* Ba₂Sb₄Sr₃ (Amm2): ML-HSE06 hybrid DFT predicted direct band gap 0.60 eV
* Cs₂GaSb₂ (Pnma): ML-HSE06 hybrid DFT predicted direct band gap 1.63 eV
* Ag₂AlFr₂ScSe₇ (I4̄): ML-HSE06+D3 predicted direct band gap 1.97 eV
* AsC₄I₂NPd₂ (C2): ML-HSE06 hybrid DFT predicted direct band gap 1.52 eV
* Ra2FeNpO6 (I4/mmm): ML-HSE06 hybrid DFT predicted direct band gap 2.51 eV
* BeN₄Si₂Zn (Pc): ML-HSE06 hybrid DFT predicted direct band gap 5.97 eV
* C₆H₄Br₃N (P2₁): ML-r2SCAN+rVV10 predicted direct band gap 3.38 eV
* As₆Mo₃S₁₅Se₂Si₆Te₅W₈ (P3): ML-HSE06 hybrid DFT predicted direct band gap 1.19 eV
* Cs₄SnTe₄ (P4̄3n): ML-HSE06 hybrid DFT predicted direct band gap 2.42 eV
* Ag₂GeK₂Se₄ (Fddd): ML-r2SCANh predicted direct band gap 2.14 eV
* C₁₄H₁₁Br₂Ta₃O₂ (P1̄): ML-r2SCAN+rVV10 predicted direct band gap 2.06 eV
* As₅Mg₂₁N₇P₂ (Pm3̄m): ML-HSE06 hybrid DFT predicted direct band gap 2.20 eV
* Cd₂MnS₃ (Pmc2₁): ML-HSE06 hybrid DFT predicted direct band gap 2.54 eV
* AgCr₂Cs₃O₈ (C2): ML-HSE06 hybrid DFT predicted direct band gap 3.66 eV
* AsBO₃S (P1): ML-HSE06 hybrid DFT predicted direct band gap 4.50 eV
* C₂₆H₃₄Ag₂N₁₀O₆ (P1̄): ML-r2SCAN+rVV10 predicted direct band gap 2.97 eV
* CdI₂ (cadmium(II) iodide) (P3̄m1): ML-optB86b-vdW predicted direct band gap 2.40 eV
* Y5Al3Ge2As2S5 (P21): ML-HSE06 hybrid DFT predicted direct band gap 0.98 eV
* Ge₁₀MgS₁₅Se (P2/m): ML-r2SCAN+rVV10 predicted direct band gap 1.27 eV
* GaMoO₄Tl (Imma): ML-r2SCAN+U predicted direct band gap 1.50 eV
* Be₂CaCdSe₄ (I4̄2m): ML-HSE06 hybrid DFT predicted direct band gap 3.04 eV
* SrCa3Pd2Br2O4 (P63/mmc): ML-GW (G0W0 from r2SCAN) predicted direct band gap 2.49 eV
* Cl₅FK₆ (C2/m): ML-HSE06 hybrid DFT predicted direct band gap 6.68 eV
* O₁₂PdSr₄Zr₃ (P1̄): ML-HSE06 hybrid DFT predicted direct band gap 3.10 eV